Predictions of a model fitted to DFT for possibly hypothetical materials.

When CuBr3 in P-1 (at a temperature of 300 K) is calculated with ML-r2SCAN+U+rVV10, the frequency below which heat is carried (50%) is 32.0 cm-1.

We ran ML-r2SCAN with HSE06 band edges on a Br atom occupying a S lattice site (BrS) in FeGeS in P21/c (at the chemical potential limit most favorable to the defect) (remark: further charges may be stable) and found that its formation energy with Fermi level at valence band top (charge +1) is 1.28 eV.

We ran ML-HSE on Bi2Be3F12 in Amm2 and found that its estimated least direct gap is 7.19 eV.

We ran ML-r2SCAN+rVV10 and r2SCAN on Sr5Bi2O2 in P4/mmm and found that its strongest infrared line is 254 cm-1.

We ran ML-r²SCAN on SrLaPd2Sn4 in Amm2 and found that its resistivity times mean free path is 18.8 ×10⁻¹⁶ Ω m².

We ran ML-r²SCAN on ScCr3Si2 in P6/mmm and found that its lead of parallel spins over the best other order is -75 meV per magnetic atom.

When CuNd4Hf in F-43m is calculated with ML-r²SCAN, the reflectance (650 nm) is 61.8 %.

When Cu3Nb7O19 in P21 is calculated with ML-r2SCAN+U and HSE06, the elastic constant (C11) is 247 GPa.

When RuIr3Ga4 in Pmmm is calculated with ML-r²SCAN, the rms Fermi velocity is 9.6 ×10⁵ m/s.

When an Al-on-Mg antisite (AlMg) in Mg3Al4C4S in R-3m is calculated with ML-HSE (remark: further charges may be stable), the transition level below conduction band (+1/0) is 0.00 eV.

When GaAlTeSe in Imm2 is calculated with ML-r2SCAN + SOC, the valence spin splitting is 7.11 meV.

We ran ML-HSE on CaPbO3 in Pnma and found that its reflectance below the gap is 0.144.